Estimates for ideal, clean interfaces

- P-6m2 WC(10-10) on P-3m1 SrZn2P2(0001): ML-predicted r2SCAN+rVV10 (remark: this method failed a lab check: work of separation) work of separation 1.35 J/m²